Estimated by a model fitted to DFT

InGaZnO4 (P2/m), hafnium on the gallium site paired with lithium in place of one zinc atom, an ordered alloy by surrogate HSE06 => binding energy (attraction positive) for Hf_Ga(+1) + Li_Zn(0) → Hf_Ga–Li_Zn(+1) 0.15 eV
cubic InP (F-43m), vacancy left by a missing P atom paired with C at an interstitial site at nearest-neighbour distance by surrogate HSE06 => binding energy for v_P(+1) + C_i(0) → v_P–C_i(+1) 1.97 eV